Estimates, from a fitted model

For each compound: ML-estimated Debye θ [kelvin]; ML-estimated rigidity [gigapascals]; ML-estimated bulk modulus [GPa]
GdIn2Ni5: 278 49.9 123
Ga3Y: 278 36.7 73
Sc4Se7S (P1): 280 31.5 63
Co0.14Cu0.86Pt3: 272 78 251
Sb3Pt: 243 47.3 111
Pd2YZn20 (Fd-3m, cubic): 345 50.1 96
LaSeFeS2: 256 29.0 64
Pd0.9Zn0.1: 279 51 182
InP0.41Sb0.59: 232 26.4 57
Cu2PbO4: 305 40.9 129
CaBiPd: 197 26.7 68
CuAs: 256 28.6 82
Eu2Ni21P6: 350 65 174
EuSn4Pt (Cmcm, orthorhombic): 198 28.4 69
Y16Mo4Pd3: 215 23.8 62
Ni3Ge3Bi2O12: 388 49.4 94
SrBi2Pd: 175 21.8 58
EuCrFeGe2: 296 52 73
ZrB2Ge: 616 128 176
K0.5Cs0.5: 54.1 0.86 2.39
BaSi5: 404 40.9 75
CePS: 318 45.8 82
RbMnAg2Cl5: 148 7.7 19.7
Ca3LaCo2As11: 311 42.8 74
HgSe2: 160 16.1 46.7
Os0.4Ru0.6: 512 233 359
Fe0.94Co0.06As2: 499 112 128
Te2Cl5: 143 6.6 12.3
BaBiPt: 154 21.5 61
Ba2Os2O7: 320 44.3 104
Sr2CuW0.35S0.65O6: 371 42.2 95
NiO2 (nickel(IV) oxide): 472 55 75